ML-r2SCAN+U gives the point defect Vac_Ga (q = 0) in Ac3Ni2GaO9 (P-3m1) (Ga-rich) a defect formation energy of 7.12 eV.
ML-r²SCAN predicts that the point defect Vac_Ca (q = 0) in Zr3NiPt2Ca2Ga (Imm2) (Ca-rich) has a defect formation energy of 2.28 eV.
ML-r²SCAN gives a neutral Pt vacancy in Zr6PtZn5 (Immm) (Pt-rich) a defect formation energy of 3.64 eV.
ML-r²SCAN predicts that the point defect Vac_O (q = 0) in pyrochlore Lu2Ir2O7 (O-rich) has a defect formation energy of 3.65 eV.
ML-r²SCAN gives a neutral O vacancy in Ti13Ta4O4N15 (P-3m1) (O-rich) a defect formation energy of 4.54 eV.
ML-r²SCAN predicts that the point defect Vac_Ti (q = 0) in Ti8Ni3Ru (P4/mmm) (Ti-rich) has a defect formation energy of 2.30 eV.
ML-GGA-PBEsol predicts that a neutral Si vacancy in USi (Fm-3m) (Si-rich) has a defect formation energy of 2.40 eV.
ML-r²SCAN predicts that a neutral F vacancy in Cd3Tc4PbO16F4 (C2/m) (F-rich) has a defect formation energy of 3.88 eV.
ML-r²SCAN predicts that the point defect Vac_La (q = 0) in La4Sc6In3Cu4Ru5 (P4/mbm) (La-rich) has a defect formation energy of 2.81 eV.
ML-r2SCAN+rVV10 predicts that the point defect Vac_O (q = 0) in C12H13ClO (Cc) (O-rich) has a defect formation energy of 3.04 eV.
ML-r²SCAN predicts that the point defect Vac_Pt (q = 0) in Hf2PdPtAlAs (R3m) (Pt-rich) has a defect formation energy of 4.28 eV.
ML-r²SCAN gives a neutral Sr vacancy in SrZrO3 (P63/mmc) (Sr-rich) a defect formation energy of 8.98 eV.
ML-r2SCAN+rVV10 gives the point defect Vac_Te (q = 0) in CsLaTe2 (P63/mmc) (Te-rich) a defect formation energy of 4.42 eV.
ML-r²SCAN gives the point defect Vac_Zn (q = 0) in Ti5NbZn4 (P4/mmm) (Zn-rich) a defect formation energy of 1.98 eV.
ML-r²SCAN predicts that the point defect Vac_N (q = 0) in Nb2Cu2Ni6N3 (P4/nmm) (N-rich) has a defect formation energy of 1.16 eV.
ML-r²SCAN gives the point defect Vac_Zr (q = 0) in Hf3ZrN (Immm) (Zr-rich) a defect formation energy of 3.24 eV.